## Mg4Ni6SnGe2O16 (#2)
ML-r2SCAN+U results
estimated band gap: 2.98 eV